A fitted model's guesses for real and hypothetical materials (not calculations):

| Formula | Space group | System | Functional | Heat of solution ΔH_sol from the pure element [eV] |
|---|---|---|---|---|
| Sb | No. 166 | Ba in dilute solid solution | ML-r2SCAN+rVV10 | -1.1 |